trigonal Y2ReIr3 in P-31m, no. 162 by ML-r2SCAN → intensity reflection coefficient at 450 nm 56.5 %
tetragonal Cr2FePt9 in P4/mmm, no. 123 by ML-r2SCAN → DOS at the Fermi level (SOC included) 1.10 per eV per atom
monoclinic CaGaNbO5 in C2/c, no. 15 by ML-HSE06 → optical birefringence 0.079
rhombohedral YSc2Cu4In in R-3m, no. 166 by ML-r2SCAN → intensity reflection coefficient at 650 nm 53.0 %
rhombohedral Mn2Co4PtGe in R-3m, no. 166 by ML-r2SCAN → interband contribution to ε2 at 1 eV 22.6
amorphous Ti46Al29Hf25 oxide by ML-r²SCAN with HSE06's shift (remark: a learned potential made the glass; this method failed a lab check) → real part of the refractive index at 633 nm 2.136
LuTl2Pb3F13 in Ima2, at 300 K by ML-r2SCAN → percentage of lattice thermal conductivity from wave-like tunnelling 57.0
monoclinic Ba2Cd2P2S in Cm, no. 8 by ML-r²SCAN+rVV10 → spacing of the two lowest CBs 0.47 eV